Machine-learning estimates, not calculations

{"formula": "Ni(111)–NaTaO₃(001) interface", "xc": "ML-predicted r2SCAN+rVV10", "remark": "this method failed a lab check: a work of adhesion's change between two substrates", "work of separation [J/m²]": 1.24}
{"formula": "Cr₃C₂(001) on a ZnSnP₂(100) substrate", "xc": "ML-predicted r2SCAN+rVV10", "remark": "this method failed a lab check: work of separation", "work of separation [J/m²]": 2.57}
{"formula": "Be(10-11) on a WSi₂(101) substrate", "xc": "ML-predicted r2SCAN+rVV10", "work of separation [J/m²]": 3.4}
{"formula": "C2/c ZnSiO3(110) on P-3m1 SnS2(0001)", "xc": "ML-predicted r2SCAN+rVV10", "work of separation [J/m²]": 0.28}
{"formula": "ZrB₁₂(111) on a Co₂AlSi₂(0001) substrate", "xc": "ML-predicted r2SCAN+rVV10", "work of separation [J/m²]": 3.33}
{"formula": "Nb(110) on a Ni₂Ge(001) substrate", "xc": "ML-predicted r2SCAN+rVV10", "work of separation [J/m²]": 4.3}
{"formula": "Pa(101) on a SrMg₂As₂(0001) substrate", "xc": "ML-predicted r2SCAN+rVV10", "remark": "this method failed a lab check: work of separation", "work of separation [J/m²]": 1.72}
{"formula": "Cmcm ScGe2(010) on Pm-3m LiTl(110)", "xc": "ML-predicted r2SCAN+rVV10", "work of separation [J/m²]": 1.38}